| Compound | Symmetry | Theory | Remark | Top optical phonon [cm⁻¹] |
|---|---|---|---|---|
| YAl$_2$Fe$_2$Ag$_2$Mo | Pmm2, orthorhombic | ML-r2SCAN meta-GGA | without LO-TO splitting | 340 |
| Ba$_2$Sb$_7$I | Pmn2$_1$, orthorhombic | ML-r2SCAN+rVV10 | without LO-TO splitting | 182 |
| Na$_2$NH$_4$ | I4/mmm, tetragonal | ML-r2SCAN meta-GGA | without LO-TO splitting | 3261 |
| BaCd$_3$S$_4$ | P2/c, monoclinic | ML-r2SCAN meta-GGA | without LO-TO splitting | 307 |
| AgCuHgGeSe4 | I-4 | ML-r2SCAN+rVV10 | without LO-TO splitting | 262 |
| Ba3Ta5O14N | Pc | ML-r2SCANh | without LO-TO splitting | 984 |
| Y2BeS4 | P31 | ML-r2SCAN meta-GGA | without LO-TO splitting | 551 |
| SrBr$_2$ | P4/n, tetragonal | ML-r2SCAN+rVV10 | without LO-TO splitting | 160 |
| KZnNbO4 | Cmcm | ML-r2SCAN meta-GGA | without LO-TO splitting | 901 |
| VCO3 | R-3c | ML-PBEsol+U | without LO-TO splitting | 1432 |
| LiYSe$_2$ | R-3m, rhombohedral | ML-r2SCAN+rVV10 | without LO-TO splitting | 260 |
| OB$_{12}$C$_2$ | C2/c, monoclinic | ML-r2SCAN meta-GGA | without LO-TO splitting | 1297 |
| CaNi$_2$O$_4$ | P-1, triclinic | ML-r2SCAN+U | without LO-TO splitting | 660 |
| CuCr(PO$_4$)$_2$ | C2/m, monoclinic | ML-r2SCAN+U | without LO-TO splitting | 1130 |
| V$_7$Ir$_7$O$_{24}$ | C2/m, monoclinic | ML-r2SCAN+U | without LO-TO splitting | 750 |
| SrYCoO$_4$ | P1, triclinic | ML-r2SCAN+U | without LO-TO splitting | 665 |
| Ba$_7$Sn(BO$_3$)$_6$ | R-3, rhombohedral | ML-r2SCAN meta-GGA | without LO-TO splitting | 1322 |
| Zn5OS4 | I-4m2 | ML-r2SCAN meta-GGA | without LO-TO splitting | 444 |
| Ca$_2$Ti$_8$Si$_6$P$_4$O$_{43}$ | P2$_1$/c, monoclinic | ML-r2SCAN+U | without LO-TO splitting | 1303 |
| Ag$_2$Al$_2$SSe$_3$ | C2, monoclinic | ML-r2SCAN+rVV10 | without LO-TO splitting | 419 |
| NaRuO$_3$ | R3c, rhombohedral | ML-r2SCAN meta-GGA | without LO-TO splitting | 750 |
| Cu5O2(VO4)2 | I-4 | ML-r2SCAN meta-GGA | without LO-TO splitting | 907 |
| GdCu$_3$B | Pm-3m, cubic | ML-r2SCAN meta-GGA | without LO-TO splitting | 512 |
| Ce$_4$TiO$_4$S$_4$ | Amm2, orthorhombic | ML-r2SCAN meta-GGA | without LO-TO splitting | 557 |
| K$_4$ZnAs$_2$ | R-3m, rhombohedral | ML-r2SCAN+rVV10 | without LO-TO splitting | 327 |
| Ba$_2$CaMnCr$_2$F$_{14}$ | C2/c, monoclinic | ML-r2SCAN+U | without LO-TO splitting | 595 |
| CdZnSi$_2$P$_4$ | I-4, tetragonal | ML-r2SCANh | without LO-TO splitting | 492 |
| FeTlF$_5$ | C2/c, monoclinic | ML-r2SCAN+U | without LO-TO splitting | 546 |
| Mg$_8$Ir | I4/mmm, tetragonal | ML-r2SCAN meta-GGA | without LO-TO splitting | 306 |
| Rb$_6$OSe$_2$ | P-3m1, trigonal | ML-r2SCAN meta-GGA | without LO-TO splitting | 264 |
| Th$_3$Ge$_{21}$Sb$_{15}$C$_{25}$ | P6$_3$/mmc, hexagonal | ML-r2SCAN meta-GGA | without LO-TO splitting | 1222 |
| NiHfF7 | P212121 | ML-r2SCAN meta-GGA | without LO-TO splitting | 694 |